## Cl37 La21 Mn3 Rh1 Te1 (space group I$\bar{4}$)
ML-r2SCAN+rVV10 shifted to the HSE06 gap results
refractive index at 589 nm (across c): 2.38

## Na2MnBr4 (space group Pnma)
ML-r2SCAN+rVV10 results
vibrational free energy (298 K): -57 meV/atom

## O6 P2 Sn1 (space group P2/m)
ML-r2SCAN meta-GGA results
estimated gap slope with log volume: 0.81 eV

## (10$\bar{1}$)-oriented B3 O6 Pr1 surface (space group C2/c)
ML-r2SCAN meta-GGA results
filled surface states above valence top: 0.333 eV

## Ca2 Ge5 Rh3 (space group Ibam)
ML-r2SCAN meta-GGA results
rms Fermi velocity: 3.49 ×10⁵ m/s

## rhombohedral LaAlO$_3$(01$\bar{1}$2) covered by MgTe(11$\bar{2}$0)
ML-r2SCAN+rVV10 with HSE06 band edges results
conduction offset (film less substrate): -0.34 eV

## Ca2 La1 Rh2 (space group Immm)
ML-r2SCAN meta-GGA results
interband ε2 (3 eV): 13.2

## As4 Ba2 Sr1 (space group Fdd2), carbon atom occupying an arsenic lattice site (C$_\text{As}$)
ML-HSE06 hybrid DFT results
remark: further charges may be stable
transition level below conduction band (0/-1): 0.12 eV

## F6 Ni1 Pt1 (space group P2$_1$/c), at 300 K
ML-r2SCAN meta-GGA results
lattice thermal conductivity: 8.3 W/(m K)

## Fe1 Ga1 Si2 Y1 (space group I$\bar{4}$m2)
ML-r2SCAN meta-GGA results
resistivity times mean free path along best axis: 35.5 ×10⁻¹⁶ Ω m²

## Au2 Ba1 Bi1 Sb1 (space group P2$_1$/m)
ML-r2SCAN+rVV10 results
reflectance (450 nm): 48.6 %

## Co3 Cu3 S7 (space group Pmm2)
ML-r2SCAN meta-GGA results
magnetisation: 0.024 T

## Ba4 Cr2 Cu1 Nd1 O12 (space group R$\bar{3}$m)
ML-r2SCAN meta-GGA results
electron density of states mass: 7.8 m_e

## I3 Ru1 Y3 (space group P2$_1$/m)
ML-r2SCAN+rVV10 results
elastic constant (C11): 50 GPa

## Ag3 Cr1 F3 O3 (space group R3)
ML-r2SCAN meta-GGA results
electron mass (in the ab plane): 3.4 m_e

## Gd2 In1 (space group P6$_3$/mmc)
ML-r2SCAN meta-GGA results
interband ε2 (1 eV): 25.6